These notes report only estimates from a machine-learned model of what the named methods would give, not calculations or measurements. Some random noise has been added.

ML-predicted HSE | H on O's site next to In on Y's site in cubic Y2O3 (Ia-3) | binding energy (energy cost of separating the pair) for neutral pair from neutral constituents | 0.4 eV
According to ML-predicted HSE, the binding energy (positive if they attract) (between neutral defects) for N on O's site next to Ta on Cu's site in Cu2O (Pn-3m) equals 1.7 eV.
In the ML-predicted HSE description of a silicon substitutional on fluorine next to an arsenic substitutional on fluorine (Si_F–As_F) in fluorite CaF2, the complex binding energy for neutral pair from neutral constituents (positive means attraction) is 2.6 eV.
System: 1L-MoSe2 containing a single manganese adatom and a single niobium adatom as nearest neighbours; functional: ML-predicted HSE; neutral-pair binding energy: about 1.8 eV.
If ML-predicted HSE is used for a pair made of interstitial C and a Te substitutional on Sb in zinc-blende gallium(III) antimonide, the resulting pair binding energy (positive if bound) for neutral defects is about 0.9 eV.
Note on an Ag interstitial complexed with Co incorporated on the Ge sublattice in rutile GeO2: association energy (> 0 is attractive) for neutral pair from neutral constituents with ML-predicted HSE is 3.12 eV.
Method: ML-predicted HSE; property: binding energy Eb (neutral defects, > 0 is attractive); structure: the H-Co pair (H_Te–Co_Zn) in zincblende zinc telluride; value: about 1.2 eV.
